Rough figures, taken from calculations and perturbed at random.

Next is the magnesium-gallium pair (Mg_Ga–Gaᵢ) in beta-gallia (C2/m), where approximate HSE puts the pairing energy for neutral pair from neutral constituents (positive = bound) at 4.15 eV.
The valence band offset (SnSe₂ relative to Mo₀.₇₅W₀.₂₅S₂) obtained with approximate r2SCAN+rVV10 with HSE06 band edges for a bilayer with Mo₀.₇₅W₀.₂₅S₂ on top of tin diselenide (remark: this method failed a lab check: barrier for holes) is about -0.46 eV.
Approximate r2SCAN (VASP, relaxed) predicts the segregation energy with respect to a bulk site for the phosphorus dopant replacing silicon at site 1 of atomic plane 1 (coordinated by 4 Si) at the interface between silicon and amorphous Zr₀.₅₀Si₀.₅₀, sample 3 to be -0.5 eV.
The approximate r2SCAN+rVV10 with HSE06 band edges data give the valence band offset (MgO relative to Li₃NbO₄) for a film of rock-salt magnesium oxide (100) on cation-ordered rock-salt lithium orthoniobate (100) as 0.7 eV.
In the case of the carbon-nitrogen pair (C_O–N_O) in hafnium zirconate (Pc, alloy in an ordered configuration) (remark: a level of C_O–N_O may be missing), the metastable (-2/-1) charge transition level above the VBM from approximate r²SCAN is 2.95 eV.
The barrier to migration in the [0 0 1] direction for tantalum interstitial migration in aluminium oxide (R3̄c, corundum, doubly positive, unpaired electrons: 1), according to approximate r²SCAN, is about 2.61 eV.
Here the (+2/+3) charge transition level above the VBM for the calcium-tungsten pair (Ca_Hf–W_Hf) in baddeleyite-type hafnium dioxide (remark: the host may rearrange around Ca_Hf–W_Hf(+3); the host may rearrange around Ca_Hf–W_Hf(+2)) is given by approximate PBE0 as about 1.0 eV.
In the case of the fluorine-germanium pair (F_O–Ge_Al) in corundum (aluminium oxide) (remark: some electrons of F_O–Ge_Al(-3) may be the host's own), the pairing energy for (F_O–Ge_Al)⁻³ from F_O⁻¹ + Ge_Al⁻² (positive = bound) from approximate PBE0 is 2.26 eV.
The approximate r²SCAN data give the partition energy ΔE_part (Si₀.₅Ge₀.₅ − Ge) for beryllium replacing germanium or silicon at the interface of Si₀.₅Ge₀.₅ grown on (001)-oriented germanium (2D concentration of 1.55×10¹⁴ atoms per cm²) (remark: the alloy is an ordered stand-in) as about 0.5 eV.
We consider Be on Si's site next to N on C's site in 4H-SiC (P63mc), for which the approximate HSE pairing energy for neutral pair from neutral constituents (positive = bound) is 3.64 eV.
At the approximate HSE level, the pairing energy for neutral pair from neutral constituents (positive = bound) for the gallium-lithium pair (Ga_Al–Li_Al) in aluminium nitride is 0.13 eV.
For a system consisting of the aluminum-vacancy pair (Al_Zn–V_O) in zinc monoxide, the approximate r²SCAN metastable (+1/+2) charge transition level above the VBM is 0.4 eV.
The (-1/0) charge transition level above the VBM for the gallium-nitrogen pair (Ga_Al–N_O) in α-aluminium oxide, according to approximate HSE, is about 2.89 eV.
